Estimated by a model fitted to DFT

Formula, Case, Method, "Binding energy E_b (neutral pair from neutral constituents, > 0 is attractive) [eV]"
β-gallium oxide, complex of P on the O site and Ti on the Ga site (P_O–Ti_Ga), ML-estimated HSE, 1.38